# Output of a DFT surrogate

ML-HSE06 hybrid DFT gives orthorhombic Rb<sub>3</sub>ScBi<sub>2</sub> [Ibam] an estimated electronic band gap of 0.93 eV.

ML-HSE06 hybrid DFT predicts that monoclinic Sr<sub>2</sub>AlSnN [P2<sub>1</sub>/m] has an estimated electronic band gap of 0.33 eV.

ML-HSE06 hybrid DFT gives LiSiF5 [C2/c] an estimated electronic band gap of 10.19 eV.

ML-HSE06 hybrid DFT gives orthorhombic CsTc(O<sub>2</sub>)<sub>2</sub>NCl [P2<sub>1</sub>2<sub>1</sub>2<sub>1</sub>] an estimated electronic band gap of 3.94 eV.

ML-HSE06 hybrid DFT predicts that trigonal SrCuAlSi<sub>2</sub>S<sub>7</sub> [P3<sub>1</sub>] has an estimated electronic band gap of 3.07 eV.

ML-HSE06 hybrid DFT gives trigonal La<sub>3</sub>MgAl<sub>3</sub>Ge<sub>2</sub>O<sub>14</sub> [P321] an estimated electronic band gap of 6.03 eV.

ML-HSE06 hybrid DFT gives monoclinic Pd<sub>8</sub>GaZr<sub>2</sub> [C2/m] an estimated electronic band gap of 0.00 eV.

ML-HSE06 hybrid DFT gives orthorhombic Fr<sub>9</sub>Pa<sub>3</sub>Ti<sub>2</sub>Pb<sub>3</sub>O<sub>19</sub> [Cmmm] an estimated electronic band gap of 3.37 eV.

ML-HSE06 hybrid DFT predicts that tetragonal Hf(BH<sub>4</sub>)<sub>2</sub>F<sub>2</sub> [I-4] has an estimated electronic band gap of 5.97 eV.

ML-HSE06 hybrid DFT predicts that orthorhombic Y<sub>2</sub>Tl<sub>8</sub>Hg<sub>13</sub>Se<sub>22</sub> [Pmc2<sub>1</sub>] has an estimated electronic band gap of 0.91 eV.

ML-HSE06 hybrid DFT gives monoclinic AgLaO<sub>2</sub> [C2/m] an estimated electronic band gap of 3.74 eV.

ML-HSE06 hybrid DFT gives orthorhombic DyWC<sub>2</sub> [Pnma] (remark: 4f levels left out) an estimated electronic band gap of 0.00 eV.

ML-HSEsol gives SrRaTi2O6 [Amm2] an estimated electronic band gap of 3.68 eV.

ML-HSE06 hybrid DFT gives monoclinic (Cl<sub>3</sub>)(AsF<sub>6</sub>) [P2<sub>1</sub>/c] an estimated electronic band gap of 4.14 eV.

ML-HSE06 hybrid DFT gives rhombohedral Rb<sub>3</sub>KVCl<sub>6</sub> [R-3c] an estimated electronic band gap of 4.24 eV.

ML-HSE06 hybrid DFT gives ZnAt2 [I-42d] an estimated electronic band gap of 2.56 eV.

ML-HSE06 hybrid DFT predicts that triclinic C<sub>20</sub>H<sub>15</sub>Br<sub>2</sub>NO [P-1] has an estimated electronic band gap of 3.42 eV.

ML-HSE06 hybrid DFT gives trigonal Ba<sub>2</sub>ZnCoO<sub>4</sub> [P3<sub>1</sub>21] an estimated electronic band gap of 3.22 eV.

ML-HSE06 hybrid DFT predicts that monoclinic C<sub>10</sub>H<sub>11</sub>HfNO<sub>2</sub> [P2<sub>1</sub>/m] has an estimated electronic band gap of 3.94 eV.

ML-HSE06 hybrid DFT predicts that La4Y2C3Se3 [P21] has an estimated electronic band gap of 0.31 eV.

ML-HSE06 hybrid DFT gives monoclinic Na<sub>3</sub>NpSn<sub>2</sub>S<sub>6</sub> [C2/m] an estimated electronic band gap of 0.06 eV.

ML-HSE06 hybrid DFT predicts that Ag16Mg7PoO32 [Pmm2] has an estimated electronic band gap of 0.45 eV.

ML-HSE06 hybrid DFT predicts that triclinic CaRh<sub>2</sub>(P<sub>2</sub>O<sub>7</sub>)<sub>2</sub> [P-1] has an estimated electronic band gap of 3.44 eV.

ML-HSE06 hybrid DFT gives hexagonal Cu<sub>6</sub>WGaS<sub>8</sub> [P6<sub>3</sub>mc] an estimated electronic band gap of 0.00 eV.

ML-HSE06 hybrid DFT predicts that monoclinic EuHfO<sub>3</sub>Cl [C2/m] has an estimated electronic band gap of 3.15 eV.

ML-HSE06 hybrid DFT gives triclinic InGaBi<sub>2</sub>C<sub>2</sub>O<sub>10</sub> [P-1] an estimated electronic band gap of 4.69 eV.

ML-HSE06 hybrid DFT predicts that cubic Sr<sub>4</sub>P [Pm-3m] has an estimated electronic band gap of 0.00 eV.

ML-HSE06 hybrid DFT gives Ba5V3Zn2Ag3F26 [P-31c] an estimated electronic band gap of 3.31 eV.

ML-HSE06 hybrid DFT gives monoclinic LiCa<sub>2</sub>SiN<sub>3</sub> [P2<sub>1</sub>/c] an estimated electronic band gap of 3.89 eV.

ML-HSE06 hybrid DFT predicts that monoclinic Al<sub>2</sub>SeF<sub>4</sub> [P2<sub>1</sub>] has an estimated electronic band gap of 4.07 eV.

ML-HSE06 hybrid DFT predicts that tetragonal CsPt<sub>2</sub>Ga [I-42d] has an estimated electronic band gap of 0.00 eV.

ML-DD-RSH-CAM with spin-orbit coupling gives orthorhombic CsYPt [Pnma] an estimated electronic band gap of 1.13 eV.